# Neural-network predictions for materials that may not exist (not simulated directly)

When the (010) surface of Ta35MoC18 (space group Cm) is calculated with ML-r2SCAN meta-GGA, the surface energy is 3.27 J/m2. We ran ML-HSE06 hybrid DFT on AcAg$_{3}$Se$_{3}$ (space group P$\bar{3}$1m) and found that its predicted band gap is 1.52 eV. When Sc$_{4}$IrCu$_{3}$ (space group P$\bar{6}$2m) is calculated with ML-DFT (PBEsol), the formation energy is -0.43 eV/atom. We ran ML-r2SCAN meta-GGA on amorphous Cu77W15B8 (remark: a learned potential made the glass) and found that its formation energy is 0.23 eV/atom. We ran ML-r2SCAN meta-GGA on CaCoAu (space group Imma) and found that its bulk modulus is 87 GPa. When the GaAs/In$_{0.5625}$Al$_{0.4375}$As$_{0.375}$P$_{0.625}$ heterojunction, pseudomorphic on GaAs(001) is calculated with ML-HSE06 with spin–orbit coupling (remark: this method failed a lab check), the electron barrier from the first layer into the second is 0.25 eV. When Ca$_{3}$Mg$_{3}$Sc$_{8}$O$_{16}$ (space group P$\bar{1}$) is calculated with ML-r2SCAN meta-GGA, the formation energy is -3.35 eV/atom. When hexagonal WN(0001)/cubic SiGe(110) is calculated with ML-r2SCAN+rVV10 (remark: this method failed a lab check), the work of separation is 4.44 J/m². We ran ML-r2SCAN+U on Mn$_{2}$GeSi$_{4}$O$_{12}$ (space group P$\bar{1}$) and found that its electron effective mass is 0.51 m_e. When Gd$_{2}$Se$_{2}$O$_{9}$ (space group Cmce) is calculated with ML-r2SCAN meta-GGA, the electronic permittivity by r2SCAN is 3.16. We ran ML-r2SCAN meta-GGA on Ba$_{2}$ZnO$_{3}$Ge$_{4}$ (space group P$\bar{4}$m2) and found that its plasma frequency is 3.92 eV. We ran ML-HSE06 hybrid DFT on the (10$\bar{1}$1) face of Sr$_{3}$Mg$_{2}$Ag$_{2}$Sb$_{4}$ (space group P$\bar{3}$m1) (from the bulk band edges) and found that its ionization potential is 3.34 eV. When Ag(111)/rutile-type MgF$_{2}$(110) is calculated with ML-r2SCAN+rVV10 (remark: this method failed a lab check), the work of separation is 0.49 J/m². When a H$_{\mathrm{i}}$ center in Sb$_{2}$AsS$_{2}$ (space group C2/m) is calculated with an ML model of the study of a defect (r2SCAN+rVV10, against HSE06's band edges) (remark: further charges may be stable), the defect's formation energy in mid-gap, under the growth that favours it is 1.27 eV. We ran an ML model of a learned potential on melt-quenched amorphous Ge$_{0.53}$Mg$_{0.47}$O$_{x}$N$_{y}$ (N/(N+O) = 0.07) and found that its density is 3.50 g/cm³. We ran ML-r2SCAN meta-GGA on Mg4NiPt (space group I422) and found that its predicted band gap is 0.00 eV. When tetragonal Zr$_{2}$Ni(110)/trigonal Ag$_{2}$BaS$_{2}$(0001) is calculated with ML-r2SCAN+rVV10 (remark: this method failed a lab check), the work of separation is 2.72 J/m². We ran ML-r2SCAN+rVV10 on BaCd$_{3}$As$_{2}$O (space group I4mm) (300 K) and found that its isotopically pure lattice thermal conductivity is 1.84 W/(m K). When Nb$_{2}$CSb$_{2}$ (space group R$\bar{3}$m) is calculated with ML-HSE06 hybrid DFT, the predicted band gap is 0.00 eV. When Co on GaN(10-10) is calculated with ML-r2SCAN with HSE06 band edges (remark: this method failed a lab check), the electron barrier is 1.22 eV. We ran ML-r2SCAN+rVV10 on monolayer phosphorene on a Rh(100) electrode and found that its unrelaxed work of separation is 4.76 J/m². When the (010) surface of GeV4O9 (space group P2/c) (from the bulk band edges) is calculated with ML-HSE06 hybrid DFT, the ionization potential is 6.62 eV. We ran ML-HSE06 hybrid DFT on amorphous Si85Al11Y4 oxide (remark: a learned potential made the glass) and found that its predicted gap with tail states is 6.14 eV. We ran ML-r2SCAN meta-GGA on Ra$_{2}$LuTaO$_{6}$ (space group Cm) and found that its formation energy is -3.39 eV/atom.